| formula | functional | remark | work of separation [J/m^2] |
|---|---|---|---|
| monoclinic titanium monoxide (201)/fcc copper (111) interface | ML-r2SCAN+rVV10 | this method failed a lab check | 2.4 |
| orthorhombic rhodium(III) oxide (100)/tetragonal Sr<sub>4</sub>As<sub>2</sub>O (101) interface | ML-r2SCAN+rVV10 | this method failed a lab check | 2.2 |
| α-SrTa<sub>2</sub>O<sub>6</sub> (001)/orthorhombic tin monosulfide (001) interface | ML-r2SCAN+rVV10 | this method failed a lab check | 0.5 |
| rhombohedral chromium tribromide (0001)/CsCl-type HoHg (111) interface | ML-r2SCAN+rVV10 | this method failed a lab check | 1.6 |
| TiSi2-type RuAl<sub>2</sub> (101)/cubic scandium trialuminide (111) interface, lattice match 2 | ML-r2SCAN+rVV10 | this method failed a lab check | 2.9 |
| Pm-3m MgAu(110) on R-3m NaLuS2(10-14) | ML-r2SCAN+rVV10 | this method failed a lab check | 0.7 |
| tetragonal barium orthoplumbate (001)/hexagonal potassium arsenide (0001) interface | ML-r2SCAN+rVV10 | this method failed a lab check | 0.7 |
| cubic cadmium telluride (110)/rhombohedral Ge<sub>4</sub>As<sub>2</sub>Te<sub>7</sub> (0001) interface | ML-r2SCAN+rVV10 | this method failed a lab check | 0.2 |